Neural-network predictions for real and hypothetical materials

ML-r2SCAN+rVV10 run on V2Te5 (2L) (remark: this method failed a lab check) finished: work of separation = 0.350 J/m²
ML-r2SCAN+rVV10 run on AlSeBr (2L) (remark: this method failed a lab check) finished: work of separation = 0.186 J/m²